Estimates for ideal, clean interfaces

At the ML-r²SCAN+rVV10 level, hexagonal ScTe(10-13) on top of trigonal PtTe2(0001) shows a work of separation of 1.3 J/m^2.
At the ML-r²SCAN+rVV10 level, I41/amd Sn(100) on F-43m ErAuSn(110) (remark: this method failed a lab check: work of separation) shows a work of separation of 1.6 J/m^2.
At the ML-r²SCAN+rVV10 level, cubic NbIr3(111) on top of tetragonal Hf2Ge(112) shows a work of separation of 4.6 J/m^2.
At the ML-r²SCAN+rVV10 level, tetragonal Y2BiO2(101) on top of orthorhombic ScSi(010) shows a work of separation of 1.7 J/m^2.